Calculated results with some random noise added

[approximate r²SCAN] cuprite Cu2O in Pn-3m, no. 224, interstitial Zr (Zr(i)) diffusion, 2+ charge state (remark: r2SCAN's barrier changed by -0.39 eV from the smaller supercell to the larger, so it may not be converged in the cell's size; In r2SCAN another form that isn't compact lies up to 0.2 eV below the one that the barrier counts from; The lowest form's or the saddle's largest moves, in the smaller cell and then in HSE06, add up to over 0.8 Å, so HSE06's value is less sure; At the highest saddle the closed shell isn't the lowest electronic state): migration barrier for 3D percolation = 0.78 eV
[approximate r²SCAN] Ru in P63/mmc, vanadium migration by the vacancy mechanism, hcp, on Ru's site, paired with a vacancy of Ru: migration barrier for 3D percolation = 2.2 eV
[approximate r²SCAN] Sc2O3 in Ia-3, Be migration by the interstitial mechanism, bixbyite, charge +2: migration barrier for 3D percolation = 1.33 eV
[approximate r²SCAN] SiO2 in P3221, Sb migration by the interstitial mechanism, α-quartz, charge -1 (remark: r2SCAN's barrier changed by +0.34 eV from the smaller supercell to the larger, so it may not be converged in the cell's size; The lowest form's or the saddle's largest moves, in the smaller cell and then in HSE06, add up to over 0.8 Å, so HSE06's value is less sure): barrier to migration in the [0 0 1] direction = 1.05 eV
[approximate HSE] ZnS in F-43m, Co migration by the interstitial mechanism, zinc-blende, charge +2, unpaired electrons: 3: migration barrier for 3D percolation = 0.21 eV
[approximate r²SCAN] monoclinic HfO2 in P2_1/c, no. 14, interstitial Zr (Zr(i)) diffusion, 4+ charge state: barrier to migration in the [1 0 0] direction = 2.32 eV
[approximate r²SCAN] YF3 in Pnma, Be migration by the interstitial mechanism, orthorhombic, charge +2: barrier to migration in the [0 1 0] direction = 0.88 eV
[approximate r²SCAN] Ni, Ni-vacancy-assisted migration of Ni-site Ru: migration barrier for 3D percolation = 1.79 eV
[approximate r²SCAN] MgO, interstitial Al (Al(i)) diffusion, 1+ charge state: migration barrier for 3D percolation = 1.84 eV
[approximate r²SCAN] InP, interstitial Li (Li(i)) diffusion, 1+ charge state: migration barrier for 3D percolation = 0.75 eV
[approximate HSE] LiTaO3 in R3c, N migration by the vacancy mechanism, rhombohedral, on O's site, paired with a vacancy of O, charge +1: ΔEm for migration in the (0 0 1) plane = 1.72 eV
[approximate r²SCAN] Si, interstitial Sn (Sn(i)) diffusion, 2+ charge state: migration barrier for 3D percolation = 1.04 eV